Rough figures, taken from calculations and perturbed at random

4H-SiC, 1NN complex of Cl at a site normally held by C with P occupying one C site / approximate HSE06 / stabilization energy of the pair in Cl_C(-1) + P_C(+1) → Cl_C–P_C(0): 0.18 eV
HfO2 in Pca21, vacancy left by a missing Hf atom and the Ti_Hf substitutional defect on neighbouring sites / approximate HSE06 (remark: the host may rearrange around Ti_Hf–v_Hf(0); Ti_Hf–v_Hf can rearrange into a lower defect; v_Hf(0) can rearrange into a lower defect; the host may rearrange around v_Hf(0); v_Hf can rearrange into a lower defect) / neutral-state association energy: 0.27 eV